Estimated by a model fitted to DFT

At the ML-predicted HSE06 level, Sc on Hf's site next to interstitial Be in HfO2 (Pca21) shows a binding energy of the complex (isolated defects minus complex) for neutral pair from neutral constituents of 3.49 eV.